formula & symmetry & system & theory & remark & result \\
\hline
lithium lanthanum selenide (Li$_{3}$LaSe$_{3}$) & R-3 & - & ML-HSE06 & - & predicted VBM–CBM gap 3.5 eV \\
Si$_{0.89}$Ta$_{0.11}$O$_{1.11}$N$_{0.63}$ glass & - & - & ML-r2SCAN & a learned potential made the glass & predicted electronic band gap taking tail states into account 2.4 eV \\
Sc$_{2}$Te$_{2}$O$_{7}$ & C2/m & - & ML-HSE06 & without LO-TO splitting & highest Γ-point phonon frequency 839 cm⁻¹ \\
VCoSi/AlGaN$_{2}$(10-10) stack & - & - & ML-r2SCAN with HSE06 band edges & this method failed a lab check & Φ$_{Bn}$ 1.7 eV \\
palladium tin antimonide (Pd$_{2}$SnSb) & Pmma & - & ML-r2SCAN+rVV10 & - & bulk modulus 120 GPa \\
cobalt niobium oxide (Co$_{2}$Nb$_{5}$O$_{14}$) & P4$_{2}$/mnm & - & ML-r2SCAN & - & shear modulus 88 GPa \\
Ba$_{2}$Ge$_{2}$IrRh & P-62m & - & ML-r2SCAN & - & predicted VBM–CBM gap 0.0 eV \\
C$_{7}$H$_{6}$ClNO$_{2}$ & P-1 & neutral Cl-site vacancy, Cl-rich & ML-r2SCAN & - & E$_{form}$ 2.4 eV \\